Estimates, from a fitted model

Each compound, then its ML-estimated band gap [electron volts]
RbSrF3 | 10.25
Ba2.92Ca0.08FeIr2O8.5 | 0.37
V15As2Se19 | 0.24
Li2SO2 | 4.59
Ga4SnS6.92Te0.08 | 3.08
Ba2NiSO6 | 3.94
CaAl2Bi2O7 | 3.62
Eu4Sb2S | 0.86
Sr1.75Ca0.25NiWO6 | 3.14
N2SeS2I1.6Cl0.4 | 2.03
CaSiAg2O4 | 2.76
TlSbP2Se6 | 1.70
ZnNiAgSnS4 | 1.52
BaLi2Sn0.9Si0.1S4 | 3.17
Ce0.96Eu0.04BS3 | 2.27
CaZrSiO5 | 5.95
MgLi2SiS4 | 4.24
Cu11V5.75P0.25O26 | 1.88
Cs0.9Na0.1InSe2 | 2.61
CsZnSbSe3 | 1.86
KSi0.9Ge0.1TaS5 | 1.99
Sb1.96N0.04O3 | 3.26
TbTa2CuS6 | 0.90
Sr3Zr2MoO9 | 1.47
Y0.2Al0.8N | 4.48
TlAlGeS4 | 2.83
Zn0.96Ga0.01P0.04Se0.99 | 2.52
BaCd4Se4S | 2.00
Tl0.21Pb0.79S [Fm-3m] | 0.80
BaGa2Sn0.95Si0.05S6 | 2.95
CsBiTe2 | 0.54
EuB(SbO4)2 | 3.00